Approximate values from a learned model for possibly hypothetical materials:

Calculations on Y5ScPd4 (P4/mmm) with ML-r2SCAN yield a single-crystal elastic constant C11 of 122 GPa.
With ML-r2SCAN, we obtain for SrRhCu (Cmcm) a single-crystal elastic constant C11 of 112 GPa.
With ML-r2SCAN+U, we obtain for Sr8Cu2Mo5O27 (P3) a single-crystal elastic constant C11 of 137 GPa.
With ML-r2SCAN, we obtain for Hf3Ir (P4/mmm) a single-crystal elastic constant C11 of 223 GPa.
Calculations on Nd2Sb4O9 (P-1) with ML-r2SCAN yield a single-crystal elastic constant C11 of 84 GPa.
Calculations on AgMnZn4 (C2/m) with ML-r2SCAN yield a single-crystal elastic constant C11 of 145 GPa.
Calculations on MgRuTeO6 (P4_2nm) with ML-r2SCAN yield a single-crystal elastic constant C11 of 259 GPa.
Calculations on WNi3Cu2 (Pmmn) with ML-r2SCAN yield a single-crystal elastic constant C11 of 377 GPa.